Output of a DFT surrogate for materials that may not exist:

CaPtO$_{3}$ in R3c, no. 161, temperature: 300 by ML-r²SCAN → κ$_{L}$ (avg., isotopically pure, 300 K, r2SCAN-BTE) 16.8 W/m-K